| compound | symmetry | system | method | isotopically pure lattice thermal conductivity [W/(m K)] |
|---|---|---|---|---|
| AgLuO2 | P63/mmc | at 300 K | ML-DFT-r2SCAN | 16.2 |